These calculated values have been blurred a little, so none is exact

{"formula": "zircon-type HfSiO4", "case": "F_O–N_O pair", "xc": "approximate HSE06 hybrid DFT", "remark": "the host may rearrange around F_O–N_O(-2)", "transition level (0/2-) above E_v [eV]": 5.64}